A fitted model's guesses for possibly hypothetical materials (not first-principles results).

WO3(001) with a cubic TaN(100) overlayer by ML-r²SCAN+rVV10 with HSE06 band edges (remark: this method failed a lab check) → electron barrier -0.9 eV
Pm-3m Pd3Sn(100) on P-4m2 InGaP2(001) [zincblende (100)] by ML-r²SCAN+rVV10 with HSE06 band edges (remark: this method failed a lab check) → electron barrier 1.0 eV